Surrogate-model predictions

Within ML-estimated r2SCAN+rVV10, I4/m Ti5Te4 (110) deposited on Fm-3m Pt (111) is found to have a work per unit area to separate the interface into two free surfaces of 2.53 J/m2.

Pm-3m YbIn (110) deposited on P63/mmc Na3Sb (10-10) was studied in ML-estimated r2SCAN+rVV10 (remark: this method failed a lab check: work of separation), where its work per unit area to separate the interface into two free surfaces equals 0.65 J/m2.

Within ML-estimated r2SCAN+rVV10, Pnna BiNbO4 (100) deposited on Pbcm CaNb2O4 (010) is found to have a work per unit area to separate the interface into two free surfaces of 1.63 J/m2.

Fm-3m YP(100) on Immm Nb3B4(001) was studied in ML-estimated r2SCAN+rVV10, where its work per unit area to separate the interface into two free surfaces equals 2.37 J/m2.

Within ML-estimated r2SCAN+rVV10, P63/mmc Ti2AlC (0001) deposited on P63/mmc MnTe (10-12) (remark: this method failed a lab check: work of separation) is found to have a work per unit area to separate the interface into two free surfaces of 2.49 J/m2.

P-3m1 Ta2C (10-10) deposited on R-3m TlErS2 (0001) was studied in ML-estimated r2SCAN+rVV10 (remark: this method failed a lab check: work of separation), where its work per unit area to separate the interface into two free surfaces equals 1.74 J/m2.

Cmcm TaB (111) deposited on Pm-3m SrZrO3 (100) was studied in ML-estimated r2SCAN+rVV10 (remark: this method failed a lab check: work of separation), where its work per unit area to separate the interface into two free surfaces equals 1.7 J/m2.

Fm-3m LaSb (100) deposited on Fd-3m ZrMo2 (111) was studied in ML-estimated r2SCAN+rVV10, where its work per unit area to separate the interface into two free surfaces equals 2.44 J/m2.

R-3m RbHoS2(10-14) on R-3m CuFeO2(01-12) was studied in ML-estimated r2SCAN+rVV10, where its work per unit area to separate the interface into two free surfaces equals 0.69 J/m2.

P4mm BaTiO3 (110) deposited on Pm-3m TlBr (110) was studied in ML-estimated r2SCAN+rVV10, where its work per unit area to separate the interface into two free surfaces equals 0.86 J/m2.

Within ML-estimated r2SCAN+rVV10, C2/m Ni3Sn4 (001) deposited on P63/mmc Pt2Si3 (10-10) is found to have a work per unit area to separate the interface into two free surfaces of 1.95 J/m2.

Within ML-estimated r2SCAN+rVV10, Fm-3m Co2FeSi (110) deposited on Fm-3m Au (100) is found to have a work per unit area to separate the interface into two free surfaces of 3.03 J/m2.

Within ML-estimated r2SCAN+rVV10, C2/m Ni3Sn4 (100) deposited on P4/mmm TaRu (110) is found to have a work per unit area to separate the interface into two free surfaces of 3.36 J/m2.

Within ML-estimated r2SCAN+rVV10, Fd-3m Bi2Sn2O7 (110) deposited on I-42d CuAlS2 (110) is found to have a work per unit area to separate the interface into two free surfaces of 0.95 J/m2.

Pnma Nb2C (100) deposited on I4/mmm Ca4Bi2O (001) was studied in ML-estimated r2SCAN+rVV10 (remark: this method failed a lab check: work of separation), where its work per unit area to separate the interface into two free surfaces equals 1.87 J/m2.

Within ML-estimated r2SCAN+rVV10, R-3m CuCrO2 (1-102) deposited on F-43m ZnTe (100) is found to have a work per unit area to separate the interface into two free surfaces of 0.82 J/m2.

Within ML-estimated r2SCAN+rVV10, C2/m Nb2Se (100) deposited on Fm-3m K2Te (110) (remark: this method failed a lab check: work of separation) is found to have a work per unit area to separate the interface into two free surfaces of 0.6 J/m2.

Within ML-estimated r2SCAN+rVV10, Cmcm CsCuO (010) deposited on P63/mmc Al5C3N (0001) is found to have a work per unit area to separate the interface into two free surfaces of 0.35 J/m2.

Within ML-estimated r2SCAN+rVV10, I-42d ZnSnP2 (110) deposited on R-3m NaHoS2 (0001) is found to have a work per unit area to separate the interface into two free surfaces of 0.29 J/m2.

Within ML-estimated r2SCAN+rVV10, RuAl(110) on WSi2(110) (molybdenum disilicide structure) (remark: this method has passed no lab check, and failed one on pairs that react) is found to have a reversible work per unit area to separate the interface into two free surfaces of 4.56 J/m2.

P4/nmm SnO (001) deposited on P-31m SrSb2O6 (10-12) was studied in ML-estimated r2SCAN+rVV10, where its work per unit area to separate the interface into two free surfaces equals 0.69 J/m2.

Within ML-estimated r2SCAN+rVV10, Pm-3m NdZn (100) deposited on P63/mmc Ru (10-11) is found to have a work per unit area to separate the interface into two free surfaces of 3.97 J/m2.

Fm-3m Pt (111) deposited on Fd-3m TiW (100) [bcc (100)] was studied in ML-estimated r2SCAN+rVV10, where its work per unit area to separate the interface into two free surfaces equals 5.75 J/m2.

Within ML-estimated r2SCAN+rVV10, P63/mmc Ti2InN(0001) on P-3m1 SnS2(0001) (remark: this method failed a lab check: work of separation) is found to have a work per unit area to separate the interface into two free surfaces of 4.2 J/m2.